* Y₃CrO₆ (R3̄, No. 148): ML-r2SCAN (remark: without LO-TO splitting) top optical phonon 637 cm⁻¹
* brownmillerite Ca₂Fe₂O₅: ML-r²SCAN+U (remark: without LO-TO splitting) top optical phonon 735 cm⁻¹
* Tb₆Ta₂Te₇O₇ (Cmcm, No. 63): ML-r2SCAN (remark: without LO-TO splitting) top optical phonon 727 cm⁻¹
* Ca₃Hg₃P₄Pt₂ (P2/c, No. 13): ML-r2SCAN (remark: without LO-TO splitting) top optical phonon 371 cm⁻¹
* BaLuMn₂O₅ (Pmn2₁, No. 31): ML-r²SCAN+U (remark: without LO-TO splitting) top optical phonon 613 cm⁻¹
* La₄Hf₅Au₄O₂₂ (C2/m, No. 12): ML-r²SCAN+U (remark: without LO-TO splitting) top optical phonon 748 cm⁻¹
* Ac₂SiWO₈ (I4̄, No. 82): ML-r2SCAN (remark: without LO-TO splitting) top optical phonon 948 cm⁻¹
* NiNb₂O₆ (P4₂/mnm, No. 136): ML-PBEsol+U (remark: without LO-TO splitting) top optical phonon 847 cm⁻¹
* BaPd(AsO₄)₂ (C2/m, No. 12): ML-r2SCAN (remark: without LO-TO splitting) top optical phonon 918 cm⁻¹
* Ag2HgGeTe4 (I-4): ML-r²SCAN+rVV10 (remark: without LO-TO splitting) top optical phonon 211 cm⁻¹
* BaNa₃Ca₂IO₈ (Cc, No. 9): ML-r2SCAN (remark: without LO-TO splitting) top optical phonon 687 cm⁻¹
* Gd₂MoO₆ (P2₁2₁2₁, No. 19): ML-r2SCAN (remark: without LO-TO splitting) top optical phonon 840 cm⁻¹
* MgSi₂ (I4₁/amd, No. 141): ML-r2SCAN (remark: without LO-TO splitting) top optical phonon 417 cm⁻¹
* Cs₂As₂PdSe₂Br₆ (P3m1, No. 156): ML-r²SCAN+rVV10 (remark: without LO-TO splitting) top optical phonon 289 cm⁻¹
* Li4CrOsO6 (C2): ML-r2SCAN (remark: without LO-TO splitting) top optical phonon 711 cm⁻¹
* Ru₃Ga (Pm3̄m, No. 221): ML-r2SCAN (remark: without LO-TO splitting) top optical phonon 232 cm⁻¹
* Gd₃VO₇ (Cmm2, No. 35): ML-r²SCANh (remark: without LO-TO splitting) top optical phonon 866 cm⁻¹
* CsS₂AtO₈ (C2/m, No. 12): ML-r2SCAN (remark: without LO-TO splitting) top optical phonon 1317 cm⁻¹
* Ga₂GeO₅ (P2/m, No. 10): ML-r²SCAN+rVV10 (remark: without LO-TO splitting) top optical phonon 860 cm⁻¹
* Ag₂GeF₈ (C2/m, No. 12): ML-r²SCAN+rVV10 (remark: without LO-TO splitting) top optical phonon 647 cm⁻¹
* YTe₃Mo₂Pt (Amm2, No. 38): ML-r2SCAN (remark: without LO-TO splitting) top optical phonon 254 cm⁻¹
* MgSeO₄ (Pnma, No. 62): ML-r2SCAN (remark: without LO-TO splitting) top optical phonon 968 cm⁻¹
* Li3NpO4(OH)2 (Fdd2): ML-r2SCAN (remark: without LO-TO splitting) top optical phonon 3388 cm⁻¹
* RbBaYWO₆ (P4/nmm, No. 129): ML-r2SCAN (remark: without LO-TO splitting) top optical phonon 850 cm⁻¹
* LiHoMgMoN₄ (Pc, No. 7): ML-r2SCAN (remark: without LO-TO splitting) top optical phonon 882 cm⁻¹
* TcIrSi₃ (Pbcn, No. 60): ML-r2SCAN (remark: without LO-TO splitting) top optical phonon 513 cm⁻¹
* Ba₃Ti₂GeSb₄As₂O₂₄ (P1̄, No. 2): ML-r2SCAN (remark: without LO-TO splitting) top optical phonon 843 cm⁻¹
* YNi₃B₂ (P6/mmm, No. 191): ML-r2SCAN (remark: without LO-TO splitting) top optical phonon 602 cm⁻¹
* Tm₂CuBS₅ (Cm, No. 8): ML-r²SCAN+rVV10 (remark: without LO-TO splitting) top optical phonon 803 cm⁻¹
* Be₆Al₃Ge₂N₅O₇ (P2₁/m, No. 11): ML-r2SCAN (remark: without LO-TO splitting) top optical phonon 991 cm⁻¹
* Ba3SrRu2O9 (P63/mmc): ML-PBEsol+U (remark: without LO-TO splitting) top optical phonon 770 cm⁻¹
* Mn₅(TeO₃)₄Cl₂ (P2₁/c, No. 14): ML-r²SCAN+rVV10 (remark: without LO-TO splitting) top optical phonon 809 cm⁻¹